Surrogate-model predictions

When P6/mmm VB2(10-12) on F-43m ZnS(100) is calculated with ML-estimated r²SCAN+rVV10 (remark: this method failed a lab check: work of separation), the work of separation (WoS) is 2.07 J/m².
We ran ML-estimated r²SCAN+rVV10 on the P6_422 tantalum disilicide (10-10)/Cmmm Ta5B6 (010) interface and found that its work of separation (WoS) is 4.02 J/m².
When P4/mmm BaNb4O6(100) on Fm-3m YP(100) is calculated with ML-estimated r²SCAN+rVV10, the work of separation (WoS) is 2.04 J/m².
When the P6_3/mmc AlTi4N3 (0001)/P6_3/mmc Ti2AlC (0001) interface is calculated with ML-estimated r²SCAN+rVV10, the work of separation (WoS) is 4.9 J/m².